Surrogate-model predictions for known or invented materials

When Ca<sub>3</sub>InN<sub>4</sub>Sc (Ibam) is calculated with ML-DFT-r2SCAN, the effective mass of electrons is 0.4 m_0.
When K2FeGe4Mo2F21 (P-1) is calculated with ML-r2SCAN+U+rVV10, the effective mass of electrons is 18 m_0.
We ran ML-r2SCAN+rVV10 on KRbSr2Ce2Se6 (Cmcm) and found that its effective mass of electrons is 8 m_0.
We ran ML-r2SCAN+U+rVV10 on vanadium(III) bromide (P-1) and found that its effective mass of electrons is 9 m_0.
When GePdSe<sub>3</sub> (C2/m) is calculated with ML-r2SCAN+rVV10, the effective mass of electrons is 0.4 m_0.
We ran ML-r2SCAN+rVV10 on Ca3ZnCl8 (R-3m) and found that its effective mass of electrons is 0.6 m_0.
When TlIn5S8 (Cc) is calculated with ML-DFT-r2SCAN, the effective mass of electrons is 0.6 m_0.
We ran ML-r2SCAN+U on Mg3Pt2O7 (P-1) and found that its effective mass of electrons is 1.8 m_0.
We ran ML-DFT-r2SCAN on Mg2CdV2O8 (P21/c) and found that its effective mass of electrons is 9 m_0.
We ran ML-r2SCAN+rVV10 on C<sub>13</sub>H<sub>13</sub>ClN<sub>4</sub>O<sub>6</sub> (P-1) and found that its effective mass of electrons is 9 m_0.
We ran ML-r2SCAN+rVV10 on Ce<sub>2</sub>Cl<sub>10</sub>Os<sub>2</sub>Si (R32) and found that its effective mass of electrons is 25 m_0.
We ran ML-r2SCAN+U on In<sub>3</sub>NiO<sub>6</sub> (R-3) and found that its effective mass of electrons is 3 m_0.
When Rb<sub>2</sub>S<sub>5</sub>Th<sub>2</sub> (Cmce) is calculated with ML-r2SCAN+rVV10, the effective mass of electrons is 1.0 m_0.
When NaCaLaF6 (P-1) is calculated with ML-DFT-r2SCAN, the effective mass of electrons is 23 m_0.
We ran ML-DFT-r2SCAN on scandium tungstate (Pbcn) and found that its effective mass of electrons is 1.9 m_0.
We ran ML-DFT-r2SCAN on F<sub>6</sub>Rb<sub>3</sub>Tb (P2<sub>1</sub>/c) and found that its effective mass of electrons is 0.5 m_0.
When F<sub>6</sub>Fr<sub>2</sub>Ru (P4/mnc) is calculated with ML-DFT-r2SCAN, the effective mass of electrons is 38 m_0.
We ran ML-r2SCAN+U on MnO<sub>2</sub>Sr (Pnma) and found that its effective mass of electrons is 0.5 m_0.
We ran ML-DFT-r2SCAN on Ba2YbSbO6 (P-31m) and found that its effective mass of electrons is 21 m_0.
We ran ML-DFT-r2SCAN on K<sub>6</sub>Mo<sub>10</sub>O<sub>33</sub> (P-1) and found that its effective mass of electrons is 24 m_0.
When Pb10S3O9 (C2/m) is calculated with ML-r2SCAN+rVV10, the effective mass of electrons is 0.5 m_0.
When Li3AuS2 (Ibam) is calculated with ML-DFT-r2SCAN, the effective mass of electrons is 0.4 m_0.
We ran ML-DFT-r2SCAN on Ba<sub>3</sub>O<sub>15</sub>TiV<sub>4</sub> (Pc) and found that its effective mass of electrons is 6 m_0.
We ran ML-r2SCAN+rVV10 on H<sub>12</sub>O<sub>6</sub>Sn<sub>11</sub> (P-1) and found that its effective mass of electrons is 0.8 m_0.